Crystal  Symmetry  Method  Result
Mo₂AgCaO₈  #5  ML-r2SCAN+U  paramagnetic Curie temperature θ_p -22 K
Ir4Sn3O12  P1  ML-r2SCAN meta-GGA  maximum longitudinal piezoelectric stress coefficient 0.66 C/m²